Surrogate-model predictions

We ran ML-estimated HSE06 on vacancy-assisted diffusion of substitutional C on Zr sites in monoclinic ZrO<sub>2</sub> [P2<sub>1</sub>/c] (monoclinic, net charge -4) and found that its migration barrier is 3.57 eV. We ran ML-predicted HSE06 on diffusion of interstitial vanadium in hexagonal WS<sub>2</sub> [P6<sub>3</sub>/mmc] (bulk 2H, doubly positive) and found that its migration barrier is 1.5 eV. When B migration by the interstitial mechanism in Si [Fd-3m] (diamond-cubic, charge +3) is calculated with surrogate r²SCAN, the migration barrier is 0.83 eV. When S migration by the vacancy mechanism in C [Fd-3m] (diamond-cubic, on C's site, paired with a vacancy of C, charge -1) is calculated with ML-estimated r²SCAN, the migration barrier is 7.24 eV.